Machine-learning estimates, not calculations

| compound | case | theory | remark | (0/−2) level's depth below the conduction band minimum [eV] |
|---|---|---|---|---|
| ferroelectric orthorhombic HfO2 | K-Na pair (K_{i}–Na_{i}) | ML-estimated hybrid DFT (HSE06) | shallow levels aren't counted | 0.35 |